Surrogate-model predictions

{"compound": "trigonal CaCd2Sb2(01-11)/hexagonal InN(10-10)", "method": "surrogate r2SCAN+rVV10", "ideal work of separation [J m-2]": 1.21}
{"compound": "cubic HfB12(110)/monoclinic Ta6S(100)", "method": "surrogate r2SCAN+rVV10", "ideal work of separation [J m-2]": 4.47}
{"compound": "F-43m TiPtGe(100) on C2/m BaBiO3(111)", "method": "surrogate r2SCAN+rVV10", "ideal work of separation [J m-2]": 2.83}
{"compound": "R-3m TlSbTe2(11-20) on Pnnm OsP2(001)", "method": "surrogate r2SCAN+rVV10", "ideal work of separation [J m-2]": 1.12}
{"compound": "cubic FeNi3(111)/cubic PbS(110)", "method": "surrogate r2SCAN+rVV10", "remark": "this method failed a lab check: work of separation", "ideal work of separation [J m-2]": 1.66}
{"compound": "Cmce BaSiN2(010) on P63/mmc LiO(11-20)", "method": "surrogate r2SCAN+rVV10", "ideal work of separation [J m-2]": 1.01}
{"compound": "L12 ScRh3(110)/413 MAX phase AlTi4N3(0001)", "method": "surrogate r2SCAN+rVV10", "ideal work of separation [J m-2]": 5.32}
{"compound": "fcc Co(100)/monoclinic Zn2V2O7(021)", "method": "surrogate r2SCAN+rVV10", "remark": "this method failed a lab check: work of separation", "ideal work of separation [J m-2]": 1.27}